We used a machine-learned model to estimate what the named method would give for every value below; these are not calculations or measurements. Some random noise has been added.

For the relaxed film-substrate work of separation for TiN(001) in contact with ZrO2(-111) (baddeleyite structure) across an interface containing B at 10.1 atoms per nm² (remark: not checked against measurements), the surrogate r2SCAN value is 1.2 J/m2.
[surrogate HSE06] The pairwise binding energy for substitutional Li on the Si site with In substituting for Si as its nearest neighbour in silicon (remark: all defects neutral) is 1.6 eV.
In surrogate HSE06, the binding energy (separated minus paired, all defects neutral) associated with the Mo_Ge substitutional defect and Co on the Ge sublattice on neighbouring sites in Ge (Fd-3m) is 1.2 eV.
The table lists the surrogate r2SCAN interfacial segregation energy (energy at the preferred interface site, taking the semiconductor interior as zero) for a single vanadium interstitial placed at the Hf5Ge3-on-Si(111) interface (remark: an idealized interface) as -2.02 eV.
With the surrogate HSE06 functional, the defect-pair binding energy (all species neutral, positive for attraction) for a defect pair in SiGe (F-43m) with Ga on the Ge sublattice next to the Mn interstitial works out to about 1.2 eV.
Method: surrogate r2SCAN; property: segregation energy (negative when the best interface site is more stable than a site inside the semiconductor); structure: Ta2AlC on Si(001) with the Sc_i defect at the interface (remark: an idealized interface); value: -2.1 eV.
Next is the first-neighbour pair formed by a vacancy left by a missing Cd atom and As occupying one Cd site in zinc-blende CdTe, where surrogate HSE06 puts the defect binding energy (pair and separate parts all uncharged, positive means bound) at about 1.49 eV.
For a system consisting of the Nb(110)/matlockite-type LaOCl(001) boundary decorated with 5.9 F atoms per square nanometre (remark: not checked against measurements), the surrogate r2SCAN separation energy per unit area (after relaxation, impurity kept on the side that minimizes the energy) is 0.48 J/m².
At the surrogate r2SCAN level, the interfacial segregation energy (energy at the preferred interface site, taking the semiconductor interior as zero) for YCu5 on Si(110) with a substitutional Ga atom at the interface (remark: an idealized interface) is -1.15 eV.
The surrogate r2SCAN prediction for the interfacial work of separation of an interface holding 9.4 atoms/nm² of Mg between Cu(001) and TiSi-ended Mn5Si3-type Ti5Si3(0001) (remark: not checked against measurements) is 1.96 J/m².
Surrogate r2SCAN predicts the segregation energy (energy change on moving the dopant from inside the semiconductor to its most stable interface site) for C on the Ge sublattice where ZrGe2 (C49) meets Ge(111) (remark: an idealized interface) to be -0.58 eV.
Evaluating the interstitial binding energy (relative to the existing neutral cluster and a distant neutral interstitial, positive if bound) for Ge containing interstitial Hf attached to the vacancy-dopant cluster Al2V with surrogate HSE06 gives 2.4 eV.
For the first-neighbour pair formed by the Mg-on-Si substitution and a vacant Ge site in SiGe, the binding energy (cost of moving the two defects far apart, all species neutral) at the surrogate HSE06 level of theory is 2.2 eV.
Surrogate r2SCAN+rVV10 relaxed work of separation (cost per unit area of detaching the film, with the impurity on the more favourable face) for Cr(110) deposited over Cr at an areal density of 11.5 nm^-2 on orthorhombic perovskite-type YAlO3(001) (remark: this method failed a lab check: a work of adhesion's change between two substrates): 2.0 J/m².
Estimated segregation energy per atom (most stable interface position minus a position inside the semiconductor) for Nb at an interstitial site at the Si(111) face beneath a layer of PdGe (remark: an idealized interface) (surrogate r2SCAN): -1.3 eV.
For the relaxed work of separation for Al(111) in contact with Si3N4(10-10) (β-silicon nitride structure) across an interface containing 10.2 atoms of F per square nanometre (remark: not checked against measurements), the surrogate r2SCAN value is 2.35 J/m2.
Based on surrogate r2SCAN+rVV10, the work of separation for an overlayer of Pb(111) on NaCl(110) (rock salt structure) with B at 0.80 monolayer coverage at the buried interface (remark: this method failed a lab check: a work of adhesion's change between two substrates) is estimated at 0.3 J/m².
